{"compound": "glassy Mg0.53Si0.38La0.09O1.26N0.11", "method": "an ML model of a learned potential", "mass density (ρ) [g/cc]": 3.25}
{"compound": "amorphous Ta39Al33La23Si5 oxide", "method": "an ML model of a learned potential", "mass density (ρ) [g/cc]": 5.95}
{"compound": "glassy (GeO2)0.675(Ta2O5)0.225(Sc2O3)0.099", "method": "an ML model of a learned potential", "mass density (ρ) [g/cc]": 4.80}
{"compound": "glassy Ga8Ge10Si11Se71 (at.%)", "method": "an ML model of a learned potential", "mass density (ρ) [g/cc]": 3.80}
{"compound": "glassy (SiO2)0.449(SrO)0.427(Ta2O5)0.124", "method": "an ML model of a learned potential", "mass density (ρ) [g/cc]": 4.55}
{"compound": "glassy Ge86Si2As12 (at.%)", "method": "an ML model of a learned potential", "mass density (ρ) [g/cc]": 4.87}
{"compound": "glassy As25Se39S36 (at.%)", "method": "an ML model of a learned potential", "mass density (ρ) [g/cc]": 3.46}
{"compound": "glassy Si9S91 (at.%)", "method": "an ML model of a learned potential", "mass density (ρ) [g/cc]": 1.89}
{"compound": "amorphous Sb66Y26Ta8 oxide", "method": "an ML model of a learned potential", "mass density (ρ) [g/cc]": 4.91}
{"compound": "amorphous Al45Si35Sc20 oxynitride with 25% N", "method": "an ML model of a learned potential", "mass density (ρ) [g/cc]": 3.00}
{"compound": "glassy SiO2–TiO2 (60 mol% SiO2, 40 mol% TiO2)", "method": "an ML model of a learned potential", "mass density (ρ) [g/cc]": 2.73}
{"compound": "glassy Al0.51Si0.49O0.91N0.56", "method": "an ML model of a learned potential", "mass density (ρ) [g/cc]": 2.82}
{"compound": "glassy (SiO2)0.742(Sc2O3)0.258", "method": "an ML model of a learned potential", "mass density (ρ) [g/cc]": 2.78}
{"compound": "amorphous Si22S78", "method": "an ML model of a learned potential", "mass density (ρ) [g/cc]": 1.79}
{"compound": "amorphous S83Ta17 oxide", "method": "an ML model of a learned potential", "mass density (ρ) [g/cc]": 3.57}
{"compound": "glassy (Al2O3)0.339(SrO)0.425(Ta2O5)0.126(Ga2O3)0.11", "method": "an ML model of a learned potential", "mass density (ρ) [g/cc]": 4.51}